These calculated values have been blurred a little, so none is exact

formula & symmetry & system & method & remark & result \\
\hline
α-quartz SiO2 & P3221 & C on the O site next to an extra, interstitial F atom & approximate HSE06 & C_O–F_i can rearrange into a lower defect; F_i can rearrange into a lower defect & binding energy (positive if they attract) (C_O(0) + F_i(-1) → C_O–F_i(-1)) 0.74 eV \\
monoclinic HfO2 & - & complex of silicon in place of one hafnium atom and a nitrogen atom at an interstitial site & approximate HSE06 & N_i can rearrange into a lower defect & binding energy evaluated at the host's own trapped hole's level 2.63 eV \\
wurtzite GaN & P63mc & C substituting for Ga paired with substitutional C on the Ga sublattice & approximate HSE06 & - & E_B (neutral) 1.59 eV \\
α-Al2O3 & - & N on O's site next to a vacancy of O & approximate HSE06 & - & binding energy (positive if they attract) (N_O(-1) + v_O(+2) → N_O–v_O(+1)) 1.76 eV \\
diamond-cubic Ge & Fd-3m & first-neighbour pair formed by an interstitial O atom and Al at a site normally held by Ge & approximate HSE06 & - & pair binding energy at total charge -1 0.35 eV \\
4H-SiC & - & boron replacing a carbon atom paired with sulfur at a carbon site & approximate HSE06 & - & binding energy of the neutral pair 2.51 eV \\
beta-Ga2O3 & - & S_O-O_i pair & approximate HSE06 & - & pair binding energy at total charge -2 0.04 eV \\
rock-salt MgO & - & vacant magnesium site paired with a H_i interstitial & approximate HSE06 & - & reaction energy gain for v_Mg(-1) + H_i(+1) → v_Mg–H_i(0) 2.33 eV \\
c-Si & - & S_Si-Si_i pair & approximate HSE06 & S_Si–Si_i(0) has rearranged away from the named sites & binding energy (positive if they attract) (S_Si(0) + Si_i(0) → S_Si–Si_i(0)) 4.29 eV \\
zinc-blende GaAs & - & vacancy of Ga next to interstitial H & approximate HSE06 & v_Ga–H_i can rearrange into a lower defect; v_Ga can rearrange into a lower defect & defect-pair binding energy for v_Ga(-2) + H_i(+1) → v_Ga–H_i(-1) 2.05 eV \\
β-Si3N4 & P63/m & O_i defect directly beside the Si vacancy & approximate HSE06 & the host may rearrange around v_Si–O_i(-5); v_Si–O_i(-5) may not be converged; v_Si–O_i can rearrange into a lower defect; v_Si can rearrange into a lower defect; the host may rearrange around O_i(-2) & association energy for v_Si(-3) + O_i(-2) → v_Si–O_i(-5) -0.94 eV \\
wurtzite ZnO & - & complex of Cu in place of one Zn atom and Sn substituting for Zn & approximate HSE06 & - & charge-neutral pair binding energy 0.73 eV \\
monoclinic ZrO2 & - & Ca substituting for Zr directly beside one Sr atom in place of a host Zr atom & approximate HSE06 & - & binding energy (positive if they attract) (Fermi level at the conduction band's bottom) -0.56 eV \\
HfZrO4 & Pc & Mg on Hf's site next to Si on Hf's site, an ordered alloy & approximate HSE06 & some electrons of Mg_Hf–Si_Hf(-4) may be the host's own; Mg_Hf–Si_Hf(-4) may not be converged; some electrons of Si_Hf(-2) may be the host's own & binding energy (positive if they attract) (Fermi level at the conduction band's bottom) -0.06 eV \\
zircon, ZrSiO4 & - & N on O's site next to P on Si's site & approximate HSE06 & - & pair binding energy (N_O(-1) + P_Si(+1) → N_O–P_Si(0)) 0.97 eV \\
zinc-blende InP & F-43m & Sn on In's site next to interstitial H & approximate HSE06 & - & binding energy in the neutral charge state 0.86 eV \\
HfSiO4 & I41/amd & N at an O site beside N at an O site & approximate HSE06 & - & energy released by the reaction N_O(+1) + N_O(+1) → N_O–N_O(+2) 3.3 eV \\
bulk hexagonal BN & - & N on B's site next to a vacancy of B & approximate HSE06 & v_B can rearrange into a lower defect & binding energy (positive if they attract) (N_B(0) + v_B(-2) → N_B–v_B(-2)) 1.61 eV \\
zinc-blende GaP & - & vacant Ga site in the first coordination shell of the Si-on-Ga substitution & approximate HSE06 & Si_Ga–v_Ga can rearrange into a lower defect; v_Ga can rearrange into a lower defect & binding energy (positive if they attract) (Si_Ga(+1) + v_Ga(-2) → Si_Ga–v_Ga(-1)) 0.81 eV \\
rutile GeO2 & - & As atom occupying a Ge site next to Sb on the Ge site & approximate HSE06 & - & binding energy (positive if they attract) (As_Ge(+1) + Sb_Ge(+1) → As_Ge–Sb_Ge(+2)) -0.15 eV \\
2H-MoS2 & - & Re occupying one Mo site directly beside a single N atom replacing S & approximate HSE06 & the donor level of Re_Mo is probably too deep & binding energy with pair and constituents neutral 1.71 eV \\
C & Fd-3m & one C atom in an interstitial position adjacent to a single Ge atom replacing C & approximate HSE06 & - & E_B (neutral) 1.44 eV \\